Estimates for ideal, clean interfaces

Formula	Functional	Remark	Interfacial work of separation [J m⁻²]
BaF₂(111) [Fm3̄m] on CdF₂(110) [Fm3̄m]	ML-predicted r2SCAN+rVV10	-	0.89
Au(110) [Fm3̄m] on Zr₃AlN(001) [Cmcm]	ML-predicted r2SCAN+rVV10	-	3.58
Ti₃AlC₂(0001) [P6₃/mmc] on CdTe(110) [F4̄3m]	ML-predicted r2SCAN+rVV10	this method failed a lab check: work of separation	2.22
BaMoO₃(100) [Pm3̄m] on Mo₂GaC(0001) [P6₃/mmc]	ML-predicted r2SCAN+rVV10	-	3.25
BaSnF₆(101̄0) [R3̄] on Y₃TaO₇(010) [C222₁]	ML-predicted r2SCAN+rVV10	-	1.21
Fm-3m La(100) on Cmcm Hf3AlN(021)	ML-predicted r2SCAN+rVV10	-	2.62
TiB(001) [Pnma] on Zr₃Al₃C₅(0001) [P6₃/mmc]	ML-predicted r2SCAN+rVV10	-	3.26
Ir₃Si(101) [I4/mcm] on Pd₃S(001) [Cmcm]	ML-predicted r2SCAN+rVV10	-	2.89
TiB₂(101̄1) [P6/mmm] on YNi₂(111) [Fd3̄m]	ML-predicted r2SCAN+rVV10	-	3.5
Pnma Pd3B(001) on Cc Cu2GeS3(010)	ML-predicted r2SCAN+rVV10	this method failed a lab check: work of separation	1.71
PdGe(101) [Pnma] on Ta₅B₆(010) [Cmmm]	ML-predicted r2SCAN+rVV10	-	3.41
AgInS₂(101) [I4̄2d] on CaZn₂P₂(0001) [P3̄m1]	ML-predicted r2SCAN+rVV10	-	0.68
Mo₅Si₃(101) [I4/mcm] on SrBi₂O₄(100) [C2/m]	ML-predicted r2SCAN+rVV10	this method failed a lab check: work of separation	1.11
Fdd2 PdF4(100) on P-3m1 MgI2(0001)	ML-predicted r2SCAN+rVV10	-	0.39
LiPd(101̄0) [P6̄m2] on Sn(101) [I4₁/amd]	ML-predicted r2SCAN+rVV10	-	2.49
Ca(111) on GaN(10−10) (wurtzite structure)	ML-predicted r2SCAN+rVV10	this method failed its lab check	2.03
PdCoO₂(011̄2) [R3̄m] on K₂Se₃(110) [Cmc2₁]	ML-predicted r2SCAN+rVV10	this method failed a lab check: work of separation	0.83
Po(100) [Pm3̄m] on NaBr(100) [Fm3̄m]	ML-predicted r2SCAN+rVV10	this method failed a lab check: work of separation	0.28
YSi₂(001) [I4₁/amd] on MnAs(101̄0) [P6₃/mmc]	ML-predicted r2SCAN+rVV10	-	1.56
P42/mnm TaO2(100) on P42/mnm MoO2(001)	ML-predicted r2SCAN+rVV10	-	1.4
Zr₅Si₃(101̄0) [P6₃/mcm] on Nb₂AlC(0001) [P6₃/mmc]	ML-predicted r2SCAN+rVV10	-	4.65
La(0001) [P6₃/mmc] on HfN(100) [Fm3̄m]	ML-predicted r2SCAN+rVV10	-	2.1
Lu₂Ti₂O₇(100) [Fd3̄m] on SrO(100) [Fm3̄m]	ML-predicted r2SCAN+rVV10	-	1.4
Ir₂Si(010) [Pnma] on CdP₂(100) [Pna2₁]	ML-predicted r2SCAN+rVV10	this method failed a lab check: work of separation	1.92